Values estimated by a neural network for real and hypothetical materials (not simulated directly):

We ran ML-HSE on 68.4SiO$_{2}$-19.1Y$_{2}$O$_{3}$-12.5Ta$_{2}$O$_{5}$ glass (mol%) (remark: a learned potential made the glass) and found that its predicted band gap including tail states is 5.28 eV.
We ran an ML model of a dielectric-dependent hybrid+SOC on β-In0.25Ga1.75O3/β-AlIn0.25Ga0.75O3 on β-Al0.5Ga1.5O3(010) (remark: this method failed a lab check) and found that its CBO (β-AlIn$_{0.25}$Ga$_{0.75}$O$_{3}$ relative to β-In$_{0.25}$Ga$_{1.75}$O$_{3}$) is 0.88 eV.
We ran ML-r2SCAN+U on Cl$_{2}$Cs$_{45}$Hf$_{3}$O$_{29}$U in P-1, No. 2 and found that its predicted E$_{gap}$ is 0.28 eV.
We ran ML-r2SCAN with HSE06 band edges on the Ti$_{5}$Ge$_{3}$/c-BN(001) metal-semiconductor junction (remark: this method failed a lab check) and found that its n-type barrier height is 3.20 eV.
When Pr3Au3Sb4 in I-43d (at 300 K) is calculated with ML-r2SCAN+rVV10, the phonon thermal conductivity of the isotopically pure crystal is 1.89 W/m-K.
When Li2Lu4Mg2TeS8 in R-3m is calculated with ML-r2SCAN+rVV10 (remark: without LO-TO splitting), the highest Γ-point phonon frequency is 369 cm^-1.
When the (10-11) surface of RbCaRhCl6 in P312 is calculated with ML-r2SCAN+rVV10, the specific surface energy is 0.31 J/m².
When BaSrCa6Ru2 in Pbca is calculated with ML-r²SCAN, the modulus of rigidity (G) is 10.7 GPa.
When 1L-PtSe$_{2}$ contacted by Au(111) is calculated with ML-r2SCAN+rVV10, the unrelaxed work of separation W$_{sep}$ is 0.80 J/m².
We ran ML-r²SCAN on Zr3O7 in P-1 and found that its m$_{e}$* is 2.14 mₑ.
We ran ML-r2SCAN+D3 on Ge$_{40}$As$_{22}$Te$_{38}$ glass (remark: a learned potential made the glass) and found that its formation energy per atom is 0.08 eV atom⁻¹.
When a (111)-oriented CsInLa$_{4}$S$_{4}$ surface in Pmma, No. 51 is calculated with ML-r2SCAN+rVV10, the electron work function is 2.50 eV.
When CuGaSe$_{2}$(110) [I-42d] with a SrPd$_{2}$(100) [Fd-3m] overlayer is calculated with ML-r2SCAN+rVV10 (remark: this method failed a lab check), the work of separation per unit area is 1.55 J/m².
When a (100)-oriented In$_{3}$LaS$_{6}$ surface in P2$_{1}$/m, No. 11 is calculated with ML-r2SCAN+rVV10, the VBM depth below vacuum is 6.33 eV.
We ran ML-r2SCAN+rVV10 on Ta(110) [Im-3m] with a WB(001) [I4$_{1}$/amd] overlayer (remark: this method failed a lab check) and found that its work of separation per unit area is 5.63 J/m².
When KRuSc$_{2}$ in P4/nmm, No. 129 is calculated with ML-r²SCAN, the modulus of rigidity (G) is 10.6 GPa.